Estimates from a network trained on simulations for materials that may not exist (not calculations).

## monoclinic As₂Ga (C2/m, monoclinic)
ML-r2SCAN results
ΔH_f: -0.18 eV atom⁻¹

## monoclinic C₄H₈Cl₂BaO₃ (C2/c, monoclinic)
ML-r2SCAN+rVV10 results
ΔH_f: -0.92 eV atom⁻¹